compound  symmetry  theory  lowest photon energy with direct absorption coefficient α<sub>dir</sub> ≥ 10 μm⁻¹ [eV]
Rb<sub>2</sub>Li<sub>2</sub>PuS<sub>4</sub>  C2/m, #12  ML-r2SCAN+rVV10 shifted to the HSE06 gap  2.59
Cd2VO3(PO4)  Cm  ML-r2SCAN shifted to the HSE06 gap  4.74